The numbers that follow are not calculations or measurements: all are machine-learned estimates of what the specified method would give. Some random noise has been added.

If ML-predicted DFT (r2SCAN) is used for substitutional tellurium at an interface site in the Zr$_{2}$Si/Ge(111) stack (remark: an idealized interface), the resulting interfacial dopant segregation energy is -2.73 eV.
We consider a single palladium interstitial at the Ge(110) face beneath a layer of Hf$_{5}$Si$_{3}$ (Mn5Si3 type) (remark: an idealized interface), for which the ML-predicted DFT (r2SCAN) segregation energy (negative when the best interface site is more stable than a site inside the semiconductor) is about -2.16 eV.
With the ML-predicted DFT (r2SCAN) functional, the bulk-to-interface segregation energy for an interstitial carbon atom at the interface that Si(100) forms with ZrGe$_{2}$ (remark: an idealized interface) works out to about -1.70 eV.
With the ML-predicted DFT (r2SCAN) functional, the interface segregation energy for a single phosphorus atom replacing Si at the Si(110) face beneath a layer of VNi$_{3}$ (remark: an idealized interface) works out to -1.1 eV.
With the ML-predicted DFT (r2SCAN) functional, the segregation energy for the Cl_i defect at the buried interface of ScSn$_{2}$-covered Si(110) (remark: an idealized interface) works out to -4.5 eV.
We report the ML-predicted DFT (r2SCAN) segregation energy (negative when the best interface site is more stable than a site inside the semiconductor) for zinc on a host lattice site at an interface site in the Ba$_{0.8}$La$_{0.2}$O$_{1.1}$/Si(100) stack (remark: an idealized interface; a learned potential made the glass) as -0.6 eV.
If ML-predicted DFT (r2SCAN) is used for an extra carbon atom between lattice sites at the interface of LaIr$_{5}$ on Si(111) (remark: an idealized interface), the resulting interface segregation energy is -2.03 eV.
As for the Mg_Si substitutional defect at the Si(111) face beneath a layer of Ti$_{3}$Rh$_{5}$ (remark: an idealized interface), the interface segregation energy with ML-predicted DFT (r2SCAN) comes out at about -2.8 eV.
The ML-predicted DFT (r2SCAN) functional places the interfacial segregation energy for a single sulfur interstitial at the interface of Ge(111) with an overlayer of La$_{5}$Si$_{3}$ (remark: an idealized interface) at -5.2 eV.
For the La$_{5}$Si$_{3}$/Si(100) heterointerface hosting the Mn_i defect (remark: an idealized interface), the segregation energy (best interface site versus semiconductor bulk, negative values favour pile-up) at the ML-predicted DFT (r2SCAN) level of theory is about -1.8 eV.
For substitutional gallium on the Ge site at an interface site in the ZrNi$_{2}$Ga (relaxed from COD 1522464)/Ge(110) stack (remark: an idealized interface), we find the ML-predicted DFT (r2SCAN) segregation energy (negative when the best interface site is more stable than a site inside the semiconductor) to be about -0.7 eV.
ML-predicted DFT (r2SCAN) predicts the segregation energy for molybdenum at an interstitial site at the plane of contact between Gd (hcp) and SiGe(100) (remark: an idealized interface) to be about -4.3 eV.
